compound  space group  case  method  ionization energy [eV]
BeHg₂S₃  Cmc2₁, no. 36  (010) slab, from the bulk band edges  ML-DFT (r2SCAN)  6.0
Cr₂CaS₄  Imma, no. 74  (110) slab, from the bulk band edges  ML-DFT (r2SCAN)  5.3
SnAl₂ZnO₆  C2/m, no. 12  (31-1) slab, from the bulk band edges  ML-DFT (r2SCAN)  7.4
Y2W2O9  P-1  (001) surface, from the bulk band edges  ML-hybrid DFT (HSE06)  8.7